crystal; symmetry; functional; 633 nm reflectance [%]
Mg3Zn9Ge6Pd4; P-62m; ML-r2SCAN; 58.4
ScNb3Ti2; P-62m; ML-r2SCAN; 60.9
U3Ag20Ge6; Fm-3m; ML-r2SCAN; 62.4
La7Te2AsP4; I4/mmm; ML-r²SCAN+rVV10; 27.8
La2N3Au2; C2/m; ML-r2SCAN; 30.6
Pr5Ge3C; P6_3/mcm; ML-r2SCAN; 43.2
LaTa2Ga2; P4/nmm; ML-r2SCAN; 49.3
CrAl; P4/nmm; ML-r2SCAN; 52.1
RhIn6As2; P-62m; ML-r2SCAN; 65.3
CrNiCuGa; F-43m; ML-r2SCAN; 49.8
NiMoRu2; Fm-3m; ML-r2SCAN; 69.4
NiVTe2; P-3m1; ML-r2SCAN; 43.7
ZrTiCoPd; F-43m; ML-r2SCAN; 50.7
Y12Sn6Al; Im-3; ML-r2SCAN; 49.9
Rb2Zn; P6/mmm; ML-r2SCAN; 66.8
Pd2B; Fm-3m; ML-r2SCAN; 52.7